Surrogate-model predictions for real and hypothetical materials (not simulated directly):

When I_S in tetragonal MgBeS2 (P41212) is calculated with ML-HSE06 (remark: further charges may be stable), the E(1+/0) - E_VBM is 4.02 eV.
We ran ML-r2SCAN on orthorhombic Cu2PtGa (Pmmn) and found that its bulk modulus B0 is 177 GPa.
We ran ML-HSE06 on a learned potential's paths on migration of the Ca vacancy in tetragonal CaWO4 (I41/a) (ion charge: 2, path: the easiest) and found that its migration energy barrier is 1.84 eV.
We ran ML-r2SCAN on neutral Va_C in hexagonal Sc5Al3C (P63/mcm) (under carbon-rich conditions) and found that its defect formation energy is 0.91 eV.
We ran ML-r2SCAN on In2ON (R-3m) and found that its heat of formation is -0.67 eV per atom.
We ran ML-r2SCAN on tetragonal Cs2NiCl4 (I4/mmm) and found that its me* is 3.8 m₀.
When monoclinic Ca2Ag(BO3)2 (C2/m) is calculated with ML-r2SCAN and HSE06, the static k value is 11.5.
When cubic ZnNpF6 (Fm-3m) is calculated with ML-r2SCAN, the heat of formation is -3.40 eV per atom.
We ran ML-DD-RSH-CAM on Va_Ge in cubic LiAlGe (F-43m) (remark: further charges may be stable) and found that its E(1+/0) - E_VBM is 0.19 eV.
When the AlAs1−xPx (x = 0.4375)–In0.6875Al0.25Ga0.0625As0.4375P0.5625 heterointerface, coherently strained to (001)-oriented GaAs is calculated with ML-HSE06 + spin-orbit coupling (remark: this method failed a lab check), the conduction band offset Ec(In0.6875Al0.25Ga0.0625As0.4375P0.5625) − Ec(AlAs0.5625P0.4375) is 0.08 eV.
We ran ML-r2SCAN on tetragonal GaNi4Ge2Au (P4/mmm) and found that its plasma frequency is 5.72 eV.
When Ni alloyed with Zr (T = 500 K) is calculated with ML-r2SCAN, the GB segregation free energy is -1.15 eV.
We ran ML-r2SCAN with hybrid band edges on Ca0.7Si0.3O1.3 deposited on single-layer WS2 (remark: a learned potential made the glass; this method failed a lab check) and found that its conduction band offset Ec(Ca0.7Si0.3O1.3) − Ec(WS2) is 3.19 eV.
When triclinic ordered GaSi0.5Ge1.5AgP4 (P-1) is calculated with ML-HSE06 + spin-orbit coupling, the hole effective mass is 0.46 m₀.
When the Hg0.25Cd0.6875Mg0.0625Te–HgxCd1−xTe (x = 0.5) heterointerface, coherently strained to (001)-oriented CdTe is calculated with ML-HSE06 + spin-orbit coupling (remark: this method failed a lab check), the conduction band offset Ec(Hg0.5Cd0.5Te) − Ec(Hg0.25Cd0.6875Mg0.0625Te) is -0.32 eV.
We ran ML-HSE06 on Au_In in tetragonal ordered AgIn0.5Al0.5Te2 (I-4) (remark: further charges may be stable) and found that its E(0/1−) - E_VBM is 0.28 eV.
We ran ML-HSE06 + spin-orbit coupling on the Mg0.375Cd0.125Zn0.5O–Mg0.1875Cd0.1875Zn0.625O heterointerface, coherently strained to (10−10)-oriented GaN (remark: this method failed a lab check) and found that its valence band offset Ev(Mg0.375Cd0.125Zn0.5O) − Ev(Mg0.1875Cd0.1875Zn0.625O) is -0.21 eV.
We ran ML-r2SCAN+rVV10 with HSE06 band edges on cubic La2Zr2O7(110) on top of orthorhombic MoO3(100) and found that its valence band offset Ev(La2Zr2O7) − Ev(MoO3) is 2.05 eV.
We ran ML-r2SCAN on the (010) face of monoclinic K2AlOHF5 (P2) (from the bulk band edges) and found that its IP is 6.66 eV.
We ran ML-r2SCAN+rVV10 with HSE06 band edges on the single-layer Sb2Te3/Sb(0001) interface (remark: this method failed a lab check) and found that its n-type barrier height is -0.22 eV.
When an isolated Nb impurity in fcc Au is calculated with ML-r2SCAN, the heat of solution with respect to the pure elemental solute is 0.14 eV.
When the (001) face of tetragonal GdPt2Ni2 (I4/mmm) is calculated with ML-r2SCAN, the E_vac − EF is 3.52 eV.
We ran ML-r2SCAN on Fe3Pd4Au (Pmma) and found that its plasma frequency is 5.18 eV.
When tetragonal Ca11Si4O18S (I4/mmm) is calculated with ML-HSE06, the electronic part of the relative permittivity (εel) is 3.14.